orthorhombic Ba3ZrAgPdAu3 (No. 65) | ML-r2SCAN | Im ε_inter at ħω = 5 eV 5.54
tetragonal Ni2RhZnGe2 (No. 99) | ML-r2SCAN | Im ε_inter at ħω = 5 eV 10.4
tetragonal HfPd5Rh (No. 123) | ML-r2SCAN | Im ε_inter at ħω = 5 eV 8.01
orthorhombic SbMgAg (No. 62) | ML-r2SCAN | Im ε_inter at ħω = 5 eV 6.45
trigonal Ba6Ti3Ni4Pt2Rh6 (No. 156) | ML-r2SCAN | Im ε_inter at ħω = 5 eV 5.90
trigonal Zr3In5Cu3Si (No. 150) | ML-r2SCAN | Im ε_inter at ħω = 5 eV 10.5
orthorhombic ScZrPt2 (No. 38) | ML-r2SCAN | Im ε_inter at ħω = 5 eV 11.1
cubic Co3Sn7 (No. 229) | ML-r2SCAN | Im ε_inter at ħω = 5 eV 9.4
hexagonal SrMgCu (No. 189) | ML-r2SCAN | Im ε_inter at ħω = 5 eV 2.25
Pa2CoC2 (Pm) | ML-r2SCAN | Im ε_inter at ħω = 5 eV 10.3
LiNi2Ga (I4/mmm) | ML-r2SCAN | Im ε_inter at ħω = 5 eV 6.36
tetragonal LaPdCuP2 (No. 119) | ML-r2SCAN | Im ε_inter at ħω = 5 eV 8.49
orthorhombic MgRu2Co2 (No. 69) | ML-r2SCAN | Im ε_inter at ħω = 5 eV 7.09
Mg2Cu2Fe3 (C2/m) | ML-r2SCAN | Im ε_inter at ħω = 5 eV 5.58
rhombohedral Zn3Ag2Al7 (No. 166) | ML-r2SCAN | Im ε_inter at ħω = 5 eV 2.13
monoclinic OMnBi (No. 6) | ML-r2SCAN+rVV10 | Im ε_inter at ħω = 5 eV 5.86
orthorhombic LaSrGe3 (No. 63) | ML-r2SCAN | Im ε_inter at ħω = 5 eV 7.60
rhombohedral Zn9Ge2Pt4RhAu2 (No. 166) | ML-r2SCAN | Im ε_inter at ħω = 5 eV 7.21
orthorhombic LaNiIn2 (No. 63) | ML-r2SCAN | Im ε_inter at ħω = 5 eV 7.83
cubic GaNbSi4 (No. 216) | ML-r2SCAN | Im ε_inter at ħω = 5 eV 16.8
Sc4Ag2In5 (P2/m) | ML-r2SCAN | Im ε_inter at ħω = 5 eV 8.13
monoclinic Sc2CoSi2Pd2Rh (No. 6) | ML-r2SCAN | Im ε_inter at ħω = 5 eV 9.2
tetragonal Ni4Fe3Co (No. 123) | ML-r2SCAN | Im ε_inter at ħω = 5 eV 5.11
Sc2MgGaN (P4/mmm) | ML-r2SCAN | Im ε_inter at ħω = 5 eV 7.98
trigonal YRh3C (No. 162) | ML-r2SCAN | Im ε_inter at ħω = 5 eV 10.1
tetragonal Pt4In3 (No. 139) | ML-r2SCAN | Im ε_inter at ħω = 5 eV 7.46
orthorhombic BaAgIn3 (No. 63) | ML-r2SCAN | Im ε_inter at ħω = 5 eV 3.95
tetragonal ZrAuSn2 (No. 129) | ML-r2SCAN | Im ε_inter at ħω = 5 eV 8.7
hexagonal BaAg2Co2 (No. 193) | ML-r2SCAN | Im ε_inter at ħω = 5 eV 4.10
monoclinic Cu6Au2Zn (No. 12) | ML-r2SCAN | Im ε_inter at ħω = 5 eV 5.34
tetragonal Ir2AuB2 (No. 139) | ML-r2SCAN | Im ε_inter at ħω = 5 eV 9.2
orthorhombic VSc2Si6 (No. 21) | ML-r2SCAN | Im ε_inter at ħω = 5 eV 16.5